Surrogate-model predictions:

According to ML-r²SCAN+rVV10, a neutral S vacancy in NaBiS2 (R-3m) (S-rich) has a formation energy E_f of 2.4 eV. At the ML-r²SCAN level, La2Zr2O7 (lanthanum zirconium oxide) (P21/m, monoclinic) shows an E_f of -3.7 eV/atom. At the ML-HSE06 level, Cu2CaCS3Br (Pmn21) shows an E_f of -0.7 eV/atom. According to ML-r²SCAN, the crystalline La/a-HfSiO4 interface (remark: a learned potential made the glass) has an unrelaxed W_ad of 3.0 J m-2. According to ML-r²SCAN with HSE06 band edges, an Ag dopant on an Y site in YZnPO (R-3m, rhombohedral) (remark: further charges may be stable) has a (0/-1) defect level above the top of the valence band of 0.0 eV. According to ML-r²SCAN, a (0001)-oriented surface of TiNb4S8 (P63/mmc, hexagonal) has a workfunction of 3.6 eV. At the ML-r²SCAN+D3 level, glassy Ge0.04Si0.06S0.9 (remark: a learned potential made the glass) shows a formation energy E_f of -0.1 eV/atom. According to ML-r²SCAN on a learned potential's paths, Ta migration by the vacancy mechanism in Ta3Te (Pm-3n) (path: the easiest) has a migration energy barrier of 1.8 eV. At the ML-r²SCAN+rVV10 with HSE06 band edges level, the cubic BaO (100)/cubic SiGe (110) interface, fit 2 shows a hole barrier from BaO into SiGe of -1.3 eV. At the ML-r²SCAN+rVV10 with HSE06 band edges level, monolayer SnSe2 on NiAl(110) (remark: this method failed a lab check) shows a barrier height Φ_Bn of 0.4 eV. At the ML-r²SCAN level, BaAgP (P63/mmc, hexagonal) shows an E_f of -0.9 eV/atom. At the ML-r²SCAN level, a (10-11)-oriented surface of Cu2Au3Zn3 (P-62m, hexagonal) shows a ΔE_O* (r2SCAN) of 0.7 eV.